Estimates for ideal, clean interfaces

fcc Cu(111)/CsCl-type LiTl(100) stack by estimated r2SCAN+rVV10 => ideal work of separation (W_sep) 1.9 J m-2
cubic Mo3Si(100)/tetragonal Ta5Si3(211) stack by estimated r2SCAN+rVV10 => ideal work of separation (W_sep) 4.6 J m-2
F-43m InP(110) on Pnma LaYO3(001) by estimated r2SCAN+rVV10 => ideal work of separation (W_sep) 1.4 J m-2
Pnma CaZrO3(010) on Pnma SrSnO3(010) by estimated r2SCAN+rVV10 => ideal work of separation (W_sep) 3.1 J m-2
cubic Co2MnGa(100)/trigonal Ni2In3(01-11) stack by estimated r2SCAN+rVV10 => ideal work of separation (W_sep) 3 J m-2
Na(110)/molybdenum disilicide-structured MoSi2(001) by estimated r2SCAN+rVV10 (remark: this method has passed no lab check, and failed one on pairs that react) => separation work 1.4 J m-2
fcc Cu(111)/cubic InSb(100) stack by estimated r2SCAN+rVV10 (remark: this method failed a lab check: work of separation) => ideal work of separation (W_sep) 1.6 J m-2
hexagonal WN(0001)/trigonal AlPO4(0001) stack by estimated r2SCAN+rVV10 (remark: this method failed a lab check: work of separation) => ideal work of separation (W_sep) 2.2 J m-2